| Crystal | Space group | System | Theory | Remark | Result |
|---|---|---|---|---|---|
| AgMg2AlTe4 | P-42m | (101) surface | ML-r2SCAN+rVV10 | - | E_vac − E_VBM 5.54 eV |
| interface of Zn0.25Cd0.375Mg0.375S with Al0.125In0.875P grown on InP(001) | - | - | ML-HSE06+SOC | this method failed a lab check | conduction band lineup (In0.875Al0.125P measured from Zn0.25Cd0.375Mg0.375S) -0.13 eV |
| Li2O5(001) (P21/m) covered by AlAs(110) (F-43m) | - | - | ML-r2SCAN+rVV10 with HSE06 band edges | - | valence band lineup (AlAs measured from Li2O5) 1.21 eV |
| MgO | Fm-3m | substitutional B impurity at the Mg site | ML-r2SCAN | further charges may be stable | charge-state transition level (0/+) referenced to the VBM 5.59 eV |